Calculated results with some random noise added

With approximate HSE06, we obtain for Si on Ge's site next to interstitial F in germanium a charge-conserving binding energy for Si_Ge(0) + F_i(-1) → Si_Ge–F_i(-1) of -0.03 eV. Calculations on substitutional Zn on the Ga site paired with a single As atom replacing N at nearest-neighbour distance in wurtzite GaN with approximate HSE06 (remark: As_N–Zn_Ga(+3) can rearrange into a lower defect; As_N–Zn_Ga can rearrange into a lower defect) yield a pair binding energy at total charge +3 of 2.02 eV. Calculations on vanadium (V, which isn't a vacancy) on Si's site next to interstitial H in 4H-SiC (P63mc) with approximate HSE06 yield a binding energy of the complex (positive = bound) for (vanadium_Si-H_i)^+1 formed from vanadium_Si^0 + H_i^+1 of 0.74 eV. With approximate HSE06, we obtain for a single F interstitial in the first coordination shell of N occupying one O site in bixbyite In2O3 (Ia-3) (remark: N_O–F_i can rearrange into a lower defect; F_i can rearrange into a lower defect) a complex binding energy, N_O(-1) + F_i(-1) → N_O–F_i(-2) of -0.48 eV. Calculations on Mg in place of one Si atom paired with a N vacancy in β-Si3N4 (P63/m) with approximate HSE06 yield a pair binding energy (Mg_Si(0) + v_N(+1) → Mg_Si–v_N(+1)) of 3.92 eV. With approximate HSE06, we obtain for Al occupying one Sn site with Al at a site normally held by Sn as its nearest neighbour in cassiterite (SnO2) a complex binding energy with E_F at the conduction band's bottom of -0.55 eV. With approximate HSE06, we obtain for an extra, interstitial hydrogen atom paired with a hydrogen atom at an interstitial site in monoclinic ZrO2 a fixed-charge binding energy (q = +2) of -0.53 eV. With approximate HSE06, we obtain for substitutional Zn on the Ga sublattice beside Te at an As site in In0.5Ga0.5As, with In and Ga in alternate (001) planes (the real alloy is mostly random) a binding energy of the pair in charge state 0 of 0.15 eV. Calculations on the nearest-neighbour pair of an empty Y lattice site and Al occupying one Y site in bixbyite Y2O3 with approximate HSE06 (remark: the host may rearrange around Al_Y–v_Y(0)) yield a E_B (neutral) of 1.16 eV. With approximate HSE06, we obtain for the F_O substitutional defect as a nearest neighbour of Nb on the Ti sublattice in rutile TiO2 (P42/mnm) (remark: sensitive to the host's soft mode) a charge-conserving binding energy for F_O(0) + Nb_Ti(+1) → F_O–Nb_Ti(+1) of 0.13 eV. Calculations on a complex of substitutional lanthanum on the zirconium sublattice and nitrogen on the oxygen site in ZrSiO4 (I41/amd) with approximate HSE06 (remark: La_Zr–N_O(+4) may not be converged; the host may rearrange around La_Zr–N_O(+4); N_O(+5) can rearrange into a lower defect; N_O(+5) may not be converged; the host may rearrange around N_O(+5)) yield a defect-pair binding energy for La_Zr(-1) + N_O(+5) → La_Zr–N_O(+4) of 0.93 eV. Calculations on the nearest-neighbour pair of Sn occupying one Si site and substitutional F on the O site in α-quartz SiO2 with approximate HSE06 (remark: the host may rearrange around F_O–Sn_Si(-1)) yield a binding energy (positive if they attract) (Fermi level at the conduction band's bottom) of 1.28 eV.